All values below are estimates from a machine-learned model of what the named method would give, not calculations or measurements. Some random noise has been added.

In the ML-r²SCAN description of an interface between NiSi2 and SiGe(001) containing a single C interstitial (remark: an idealized interface), the segregation energy (minimum dopant energy over interface sites minus its energy within the semiconductor) is -1.4 eV.
In the ML-HSE06 description of a defect pair of molybdenum at an interstitial site and vanadium at an interstitial site in Si, the binding energy (positive if they attract) (between neutral defects) is 1.07 eV.
The ML-HSE06 data give the Eb (energy released on pairing) for neutral defects for Zr on Si's site next to interstitial Zr in diamond cubic Si (Fd-3m) as 1.2 eV.
With exchange and correlation described by ML-HSE06, the pair binding energy (energy of the isolated neutral defects minus that of the neutral pair) for a complex of a single Te atom replacing S and an adsorbed Hf atom at nearest-neighbour separation in WS2 monolayer is -0.6 eV.
Question: For the (Au(i) + P(O)) complex in rutile TiO2, what is the binding energy Eb (neutral defects, isolated defects minus complex) in ML-HSE06? Answer: 2.42 eV.
If ML-HSE06 is used for the vacancy-centred Sn3BiV cluster in diamond cubic Si (Fd-3m), the resulting total neutral-cluster binding energy is 4.37 eV.
[ML-HSE06] The pairing energy (neutral defects, energy released on pairing) for Ge on B's site next to Na on B's site in cubic BAs (F-43m) is 1.9 eV.
Our ML-r2SCAN+rVV10 estimate of the relaxed work of separation (cost per unit area of detaching the film, with the impurity on the more favourable face) for the interface between Bi(0001) and N-terminated tungsten carbide-type TaN(10-12) containing 10.7 Cl atoms per square nanometre (remark: this method has passed no lab check, and failed one on pairs that react) is 0.90 J/m^2.
The short answer is that the ML-HSE06 interstitial-to-cluster binding energy for Mo at an interstitial site attached to a vacancy with four Bi on neighbouring lattice sites in diamond-cubic Ge (Fd3̄m, cubic) (remark: all defects neutral) is 0.70 eV.
ML-r²SCAN | In(101) bonded to YF3(111) with 1.3e15 atoms/cm² of Mg in between (remark: not checked against measurements) | work of separation (relaxed, with the impurity staying on whichever surface gives the lower energy) | 0.58 J/m^2
For Au on Cu's site next to N on O's site in Cu2O (Pn-3m), the ML-HSE06 binding energy (positive if they attract) (between neutral defects) is 0.2 eV.
For a La atom occupying a Ge lattice site next to Co at an interstitial site in zinc-blende SiGe (an ordered alloy), ML-HSE06 gives the binding energy (positive means attraction) for neutral defects as about 2.52 eV.
